# A fitted model's guesses for real and hypothetical materials (not first-principles results)

ML-r²SCAN run on V3Mn2Si3 (P63/mcm) finished: mean atomic volume = 13 Å³ per atom